MgGa₂SnN₄ [#31] was studied in ML-rev-vdW-DF2, where its net moment equals 0.000 μB/atom.
Within ML-r2SCAN+U and HSE06, SrPuF5 [C2/c] is found to have a reflectance below the gap of 0.0445.
Within ML-DFT (r2SCAN), SrMgPt₂Al₄ [#38] is found to have an elastic constant (C66) of 70.5 GPa.
Within ML-r2SCAN+rVV10, Al6Se7 [P21/m] is found to have an elastic constant (C13) of 21 GPa.
ordered Ca₄MgTe₁.₂₅S₃.₇₅ [#2] was studied in ML-r2SCAN+rVV10, where its elastic constant (C44) equals 35.9 GPa.
Co2SRa [Cmcm] was studied in ML-DFT (r2SCAN), where its lead of parallel spins over the best other order equals -15 meV per magnetic atom.
Within ML-r2SCAN+rVV10, Fd-3m SrPd2(100) on Pnma LaCrO3(110) is found to have an interface dipole of -0.11 eV.
SrCoSi2Ti3(PO4)6 [P1] was studied in ML-r2SCAN+U shifted to the HSE06 gap, where its refractive index at 589 nm equals 1.73.
Au₄Cu [#166] was studied in ML-DFT (r2SCAN), where its Poisson ratio equals 0.432.
Tb₂V₂Sn [#127] was studied in ML-DFT (r2SCAN), where its density equals 7.78 g/cm³.
NdB₆(111) [Pm3̄m] on TaNi₃(001) [Pmmn] was studied in ML-r2SCAN+rVV10, where its shortest distance across equals 1.97 Å.
Within ML-r2SCAN+rVV10, EuPdTiSe₃ [#11] is found to have a reflectance (450 nm) of 37.8 %.